Task: estimate the ML-r²SCAN result for C6FeTa2 (P6/mmm, No. 191).
Answer: bulk modulus B 266 GPa

Task: estimate the ML-r²SCAN+rVV10 result for Ag6NbTaTe8 (C2/c, No. 15).
Answer: bulk modulus B 21.0 GPa

Q: What does ML-r²SCAN give for Fe4GaB4 (Immm)?
A: The bulk modulus B is 216 GPa.

Q: What does ML-r²SCAN give for Au2LaMnNi4 (P4/nmm, No. 129)?
A: The bulk modulus B is 124 GPa.